Surrogate-model predictions

| formula | space group | case | theory | migration barrier [eV] |
|---|---|---|---|---|
| rutile TiO2 | - | molybdenum interstitial migration, q=+3 | ML-predicted HSE | 1.86 |
| 3C-SiC | - | indium interstitial migration, q=+1 | estimated HSE | 2.31 |
| GaAs | F-43m | I migration by the interstitial mechanism, zinc-blende, charge +1 | ML-estimated r²SCAN | 1.12 |
| α-quartz GeO2 | - | molybdenum interstitial migration, q=+2 | surrogate r²SCAN | 1.27 |
| bixbyite Sc2O3 | - | diffusion of the F_O-Va_O complex, q=+3 | ML-r²SCAN | 1.07 |
| zinc-blende ZnSe | - | diffusion of the Ta_Zn-Va_Zn complex, q=-2 | ML-predicted r²SCAN | 1.71 |
| bixbyite In2O3 | - | cobalt interstitial migration, q=0 | ML-estimated r²SCAN | 0.63 |
| zinc-blende GaSb | - | germanium interstitial migration, q=+2 | estimated r²SCAN | 1.08 |
| SrTiO3 | I4/mcm | Re migration by the interstitial mechanism, tetragonal, charge +1 | surrogate r²SCAN | 2.41 |
| θ-Al2O3 | - | nitrogen interstitial migration, q=+3 | ML-estimated r²SCAN | 1.01 |
| diamond-cubic Ge | - | diffusion of the Ga_Ge-Va_Ge complex, q=0 | estimated r²SCAN | 0.92 |
| WC-type TaN | - | diffusion of the Bi_N-Va_N complex | ML-predicted r²SCAN | 5.26 |